RbCuSe4 in P212121, No. 19 was studied in ML-r2SCAN+rVV10 shifted to the HSE06 gap, where its optical constant n at 589 nm equals 3.41.
SrIn2AsP in P21/m, No. 11 was studied in ML-r2SCAN+rVV10 shifted to the HSE06 gap, where its optical constant n at 589 nm equals 3.94.
Within ML-r2SCAN+U shifted to the HSE06 gap, AgV(SeO4)2 in R-3, No. 148 is found to have an optical constant n at 589 nm of 1.94.
K3Br2Cl in Immm, No. 71 was studied in ML-r2SCAN+rVV10 shifted to the HSE06 gap, where its optical constant n at 589 nm equals 1.61.
Y3Al8In7Te7O48 in P-31c, No. 163 was studied in ML-r2SCAN shifted to the HSE06 gap, where its optical constant n at 589 nm equals 1.92.
CsKNi10PtO12 in P213, No. 198 was studied in ML-r2SCAN shifted to the HSE06 gap, where its optical constant n at 589 nm equals 2.44.
Within ML-r2SCAN+rVV10 shifted to the HSE06 gap, LaInH3O4F3 in P-1 is found to have an optical constant n at 589 nm of 1.62.
Li2(H3PO4)(SeO4) in C2/m, No. 12 was studied in ML-r2SCAN shifted to the HSE06 gap, where its optical constant n at 589 nm equals 1.58.